Machine-learning estimates, not calculations

Compound & Space group & Case & Functional & Remark & Result \\
\hline
monoclinic HfO2 & - & Lu at a Hf site beside Fe at a Hf site & ML-predicted HSE06 & shallow levels aren't counted & transition level below conduction band (+1/0) 5.21 eV \\
C & Fd-3m & migration of interstitial Hf, diamond-cubic, charge +2 & ML-predicted HSE06 & - & migration barrier 2.85 eV \\
wurtzite GaN & - & Li at a Ga site paired with a Na atom at an interstitial site & ML-estimated HSE06 & shallow levels aren't counted & position of the 0/-1 level above the VBM 0.59 eV \\
4H-SiC & - & Ti(Si) diffusing via V(Si), q = -4 & ML-r2SCAN & - & migration barrier 3.56 eV \\
diamond cubic Si & Fd-3m & vanadium (V, which isn't a vacancy) on Si's site next to interstitial Mn & ML-HSE06 & shallow levels aren't counted & (+/2+) defect level above the top of the valence band 0.04 eV \\
HfSiO4 & I41/amd & interstitial H next to the Ge_Si substitutional defect & ML-estimated HSE06 & - & equilibrium binding energy at the conduction band's bottom -0.5 eV \\
α-quartz SiO2 & - & Mg on Si's site next to Sb on Si's site & ML-predicted HSE06 & shallow levels aren't counted & +1/0 ionization level above the VBM 1.76 eV \\
2H-AlN & - & C in place of one Al atom paired with interstitial C & surrogate HSE06 & - & binding energy (positive if they attract) (C_Al(+1) + C_i(-2) → C_Al–C_i(-1)) 4.89 eV \\
ZrO2 & P42/nmc & interstitially diffusing Hf with charge +4, tetragonal & ML-predicted HSE06 & - & migration energy 2.73 eV \\
β-Si3N4 & - & B at a site normally held by Si and one In atom in place of a host Si atom side by side & ML-estimated HSE06 & - & binding energy (positive if they attract) (B_Si(-1) + In_Si(-1) → B_Si–In_Si(-2)) -0.38 eV \\